Be15CuO16 (F222)
functional: ML-r2SCANh
remark: without LO-TO splitting
maximum zone-center phonon frequency (no LO-TO splitting): 1018 cm⁻¹

HfAs2 (P21/c)
functional: ML-r2SCAN
remark: without LO-TO splitting
maximum zone-center phonon frequency (no LO-TO splitting): 239 cm⁻¹